ML-r2SCAN predicts that Mg3Al3Si12Sn5 in P-1, no. 2 (at 300 kelvin) has a frequency below which phonons contribute 90% of κL of 146 1/cm. ML-r2SCAN+rVV10 predicts that Rb2LiMnBP6 in Fmm2, no. 42 (at 300 kelvin) has a frequency below which phonons contribute 90% of κL of 204 1/cm. ML-r2SCAN predicts that S2O5 in C2/m, no. 12 (at 300 kelvin) has a frequency below which phonons contribute 90% of κL of 365 1/cm. ML-r2SCAN gives RbRhO2 in R-3m, no. 166 (at 300 kelvin) a frequency below which phonons contribute 90% of κL of 234 1/cm. ML-r2SCAN predicts that AlIrS3 in C2/m, no. 12 (at 300 kelvin) has a frequency below which phonons contribute 90% of κL of 131 1/cm. ML-r2SCAN gives BiAsTeSe2 in R3m, no. 160 (at 300 kelvin) a frequency below which phonons contribute 90% of κL of 98 1/cm. ML-r2SCAN gives CsTlTiO3 in Cmcm, no. 63 (at 300 kelvin) a frequency below which phonons contribute 90% of κL of 437 1/cm. ML-r2SCAN predicts that Ca3WO6 in P1, no. 1 (at 300 kelvin) has a frequency below which phonons contribute 90% of κL of 166 1/cm. ML-r2SCAN predicts that Y4SnRu2O9F6 in Cmcm, no. 63 (at 300 kelvin) has a frequency below which phonons contribute 90% of κL of 196 1/cm. ML-r2SCAN+rVV10 predicts that GaSN3F10 in Pnna, no. 52 (at 300 kelvin) has a frequency below which phonons contribute 90% of κL of 175 1/cm. ML-r2SCAN+U predicts that CaMnTeO6 in P312 (at 300 K) has a frequency below which phonons contribute 90% of κL of 206 1/cm. ML-r2SCAN+U gives CaMnH6 in P-31c, no. 163 (at 300 kelvin) a frequency below which phonons contribute 90% of κL of 198 1/cm. ML-r2SCAN+rVV10 gives TiCu7F18 in Pbcn, no. 60 (at 300 kelvin) a frequency below which phonons contribute 90% of κL of 224 1/cm. ML-r2SCAN+rVV10 predicts that C12H32O22Yb2 in P-1, no. 2 (at 300 kelvin) has a frequency below which phonons contribute 90% of κL of 154 1/cm. ML-r2SCAN+rVV10 predicts that NaRhClOF in C2/m, no. 12 (at 300 kelvin) has a frequency below which phonons contribute 90% of κL of 201 1/cm. ML-r2SCAN+rVV10 predicts that Cs2LaCl5 in Pnma, no. 62 (at 300 kelvin) has a frequency below which phonons contribute 90% of κL of 77 1/cm.